# Surrogate-model predictions for real and hypothetical materials (not simulated directly)

[ML-r²SCAN] Te3Pt24Se (P-4m2), (210) surface: work function = 5.02 eV
[ML-r²SCAN] (110)-oriented tetragonal Y₆Cr₆In₂SnRu₃ surface (P4/mmm): work function = 3.57 eV
[ML-r²SCAN] (103)-oriented tetragonal Mn₂CoPtN surface (P4/mmm): work function = 4.22 eV
[ML-r²SCAN] (11-1)-oriented monoclinic Eu₅Cr₂O₁₂ surface (C2/m): work function = 4.93 eV
[ML-r2SCAN+rVV10] (011)-oriented orthorhombic Zn₂In₂S surface (C222₁): work function = 4.15 eV
[ML-r²SCAN] Hf2Ta3Sb2As3 (Cmmm), (021) surface: work function = 4.36 eV
[ML-r2SCAN+rVV10] (10-14)-oriented rhombohedral arsenic surface (R-3m): work function = 4.56 eV
[ML-r²SCAN] (110)-oriented tetragonal MgNi₂Ga₂ surface (P4/mbm): work function = 3.89 eV